Estimates from a network trained on simulations for real and hypothetical materials:

Compound & Space group & System & Functional & Result \\
\hline
Cu$_3$CoGa$_4$ & P1, No. 1 & - & ML-r2SCAN & largest atomic moment 0.9 μB \\
LaCoHf2V4 & Pmma & - & ML-r2SCAN & volume 18 Å³/atom \\
La$_3$MgAs$_5$ & P6$_3$/mcm, No. 193 & - & ML-r2SCAN+rVV10 & sunlight absorbed by an opaque piece 53 % \\
ZnInCrF6 & C2 & (001) surface & ML-r2SCAN+U & tensile surface stress averaged over directions 0.1 N/m \\